Estimates, from a fitted model

Columns: ML-estimated nanoindentation hardness [HV]; ML-estimated mean atomic volume [Å³]; ML-estimated Debye characteristic temperature [K]
Ga₀.₀₅SbAu₀.₉₅Te, 226, 26.9, 169
PbBi₂Te₂Au₂, 119, 28.1, 132
HfPt₂, 421, 16.83, 243
TeAs₂, 147, 25.0, 222
Al₂.₈₉Ge₀.₁₁Ni₂, 1410, 13.68, 571
cubic CaSe₂ (Pa-3), 275, 25.7, 265
P2Te3, 183, 27.5, 176
Ho₀.₁Ti₀.₉, 300, 18.68, 352
AlSiO, 1012, 15.33, 583
Ti2Al0.8Sn0.2C, 555, 14.00, 649
V₂Gd, 292, 19.24, 218
LuBIr3, 1100, 14.25, 299
BaMg(SiO₃)₂, 727, 13.14, 475
hexagonal Ti₂SnSb (P6₃/mmc), 388, 20.4, 262
orthorhombic AlPdSe (Cmcm), 334, 18.40, 222
NiAsPd, 279, 13.57, 240